Estimated by a model fitted to DFT

baddeleyite-type HfO2, Y_Hf-N_i pair by surrogate HSE06 -> charge-neutral pair binding energy 2.6 eV